Predictions of a model fitted to DFT for real and hypothetical materials (not calculations).

amorphous Si51Al27Pd17Zr5 oxynitride with 22% N / ML-r²SCAN+rVV10 (remark: a learned potential made the glass) / formation energy relative to the pure elements -2.39 eV per atom
Zr3Co on 6H-SiC(0001) / ML-r²SCAN with HSE06 band edges (remark: this method failed a lab check) / Φ$_{Bn}$ 0.71 eV
tetragonal La$_{6}$Co$_{2}$N (space group I-4), (100) surface / ML-RPBE / RPBE ΔE$_{ads}$(*H) -0.72 eV
amorphous HfZrO4 on Ge / ML-r²SCAN with hybrid band edges (remark: a learned potential made the glass; this method failed a lab check) / CBO (HfZrO$_{4}$ minus Ge) 2.37 eV
monoclinic MgZnIS (space group P2$_{1}$), Zn vacancy defect, at the defect's most favorable μ limit / ML-r²SCAN+rVV10 with HSE06 band edges (remark: further charges may be stable) / energy of defect formation with the Fermi level at the gap centre 0.70 eV
orthorhombic LiMnSe$_{2}$ (space group Pbcn) / ML-r²SCAN+rVV10 (remark: without LO-TO splitting) / top zone-centre optical mode 314 cm⁻¹
Bi$_{3}$Ti electrode on a-Al$_{2}$O$_{3}$ / ML-DFT (r2SCAN) (remark: a learned potential made the glass) / work of separation W$_{sep}$ without relaxation 0.34 J m-2
amorphous 85.2Nb$_{2}$O$_{5}$-14.8TiO$_{2}$ (mol%) / ML-r²SCAN+rVV10 (remark: a learned potential made the glass) / mass per unit volume 4.13 g/cm³
β-Ga$_{2}$O$_{3}$(100) contacted by ZrNi$_{3}$ / ML-r²SCAN with HSE06 band edges (remark: this method failed a lab check) / Φ$_{Bn}$ 0.23 eV
trigonal CuZn$_{10}$LiS$_{12}$ (space group P3) / ML-r²SCANh / enthalpy of formation -0.93 eV per atom
monoclinic LiReO$_{3}$ (space group P2/c), migration of the Li vacancy, ion charge: 2, path: the easiest / ML-r²SCAN on a learned potential's paths / barrier height for migration 1.02 eV
tetragonal ThCu$_{2}$Ge$_{2}$ (space group I4/mmm), (112) surface / ML-DFT (PBEsol) / specific surface energy 1.26 J m-2